A fitted model's guesses for materials that may not exist

Q: What does ML-r²SCAN give for Mg5AlSn4 (P4/mmm)?
A: The reflectance (λ = 650 nm) is 75 %.

Q: What does ML-r²SCAN give for MgHfZnGa (R3m)?
A: The reflectance (λ = 650 nm) is 53 %.

Q: What does ML-r²SCAN give for Nb6Mo5Ge (Immm)?
A: The reflectance (λ = 650 nm) is 63 %.

Task: estimate the ML-r²SCAN result for ScTe (Fm-3m).
Answer: reflectance (λ = 650 nm) 31 %

Task: estimate the ML-r²SCAN result for Ca3Au7Si4 (Imm2).
Answer: reflectance (λ = 650 nm) 53 %

Task: estimate the ML-r²SCAN result for Ni3Cu2 (I4/mmm).
Answer: reflectance (λ = 650 nm) 69 %

Q: What does ML-r²SCAN give for TiGeSb (P4/nmm)?
A: The reflectance (λ = 650 nm) is 50 %.

Q: What does ML-r²SCAN give for Sr5ScAg2 (Immm)?
A: The reflectance (λ = 650 nm) is 64 %.

Q: What does ML-r²SCAN+rVV10 give for La5Y8SbIr2Se8 (P2)?
A: The reflectance (λ = 650 nm) is 29 %.

Q: What does ML-r²SCAN give for La16In21Cu3Si7AsIr32 (R3m)?
A: The reflectance (λ = 650 nm) is 53 %.

Task: estimate the ML-r²SCAN+rVV10 result for Ac2Bi3 (Immm).
Answer: reflectance (λ = 650 nm) 46 %

Task: estimate the ML-r²SCAN result for Sc6Ag5Sn (Immm).
Answer: reflectance (λ = 650 nm) 45 %

Q: What does ML-r²SCAN give for InTi2Ni9 (P4/mmm)?
A: The reflectance (λ = 650 nm) is 68 %.

Q: What does ML-r²SCAN give for BaPdZn2 (Cmcm)?
A: The reflectance (λ = 650 nm) is 64 %.

Q: What does ML-r²SCAN give for MgTiV (Pnma)?
A: The reflectance (λ = 650 nm) is 58 %.

Task: estimate the ML-r²SCAN result for Sc4RhPt2Zr (R-3m).
Answer: reflectance (λ = 650 nm) 56 %

Q: What does ML-r²SCAN give for TiVGe3 (Cmmm)?
A: The reflectance (λ = 650 nm) is 53 %.

Q: What does ML-r²SCAN give for ORh2Al (P4/mmm)?
A: The reflectance (λ = 650 nm) is 56 %.

Q: What does ML-r²SCAN give for Sc15SiAgTe6S15 (C2/m)?
A: The reflectance (λ = 650 nm) is 29 %.

Task: estimate the ML-r²SCAN result for TaNbWZr3 (P21/m).
Answer: reflectance (λ = 650 nm) 59 %

Task: estimate the ML-r²SCAN result for CaMoRuGe2 (I-4m2).
Answer: reflectance (λ = 650 nm) 49 %

Task: estimate the ML-r²SCAN result for YTi2Al2 (P4/mbm).
Answer: reflectance (λ = 650 nm) 51 %

Task: estimate the ML-r²SCAN result for Sc4Co2AgIn (R-3m).
Answer: reflectance (λ = 650 nm) 45 %

Q: What does ML-r²SCAN give for Ba3CaAu4 (P4/mmm)?
A: The reflectance (λ = 650 nm) is 49 %.